ML estimates for possibly hypothetical materials (not simulated directly)

Formula, Method, Remark, Electron barrier [eV]
Pb(100)–single-layer Sb2Te3 interface, ML-r²SCAN+rVV10 with HSE06 band edges, this method failed a lab check, -0.2